Estimates for ideal, clean interfaces

* TiN(001)/Si-terminated A15-type Mo$_{3}$Si(110) interface: estimated r2SCAN+rVV10 (remark: this method has passed no lab check, and failed one on pairs that react) work of separation 1.7 J/m²